amorphous Se62Zn28Si10 oxide / ML-DFT (r2SCAN) (remark: a learned potential made the glass) / static relative permittivity 8.7
amorphous Zn69W17Si14 oxide / ML-DFT (r2SCAN) (remark: a learned potential made the glass) / static relative permittivity 11.5
amorphous Al53Si39B8 oxynitride with 59% N / ML-DFT (r2SCAN) (remark: a learned potential made the glass) / static relative permittivity 8.6
amorphous Ta86Fe10Hf4 oxide / ML-DFT (r2SCAN) (remark: a learned potential made the glass) / static relative permittivity 18.8
amorphous germanium-silicon-arsenic-selenium (36 at.% Ge, 6 at.% Si, 7 at.% As and 51 at.% Se) / ML-DFT (r2SCAN) (remark: a learned potential made the glass) / static relative permittivity 14.9
a-(Ge0.54Hf0.46)O2 / ML-DFT (r2SCAN) (remark: a learned potential made the glass) / static relative permittivity 11.6
a-ITZO (Zn:Sn:In = 41:30:29) / ML-DFT (r2SCAN) (remark: a learned potential made the glass) / static relative permittivity 15.1
a-Zn-Zr-In-O (cation ratio Zn:Zr:In = 69:24:7) / ML-DFT (r2SCAN) (remark: a learned potential made the glass) / static relative permittivity 16.4